# Surrogate-model predictions (not calculations)

orthorhombic La₂NiPtRu₄ [Amm2, no. 38] was studied in ML-r²SCAN, where its interband ε2 (0.5 eV) equals 80. triclinic AuCo₄MnRuTa [P1, no. 1] was studied in ML-r²SCAN, where its interband ε2 (0.5 eV) equals 67. tetragonal Al₂BNi₂Rh₄ [I4/mmm, no. 139] was studied in ML-r²SCAN, where its interband ε2 (0.5 eV) equals 50. YMg4In2 [P42/mnm] was studied in ML-r²SCAN, where its interband ε2 (0.5 eV) equals 77.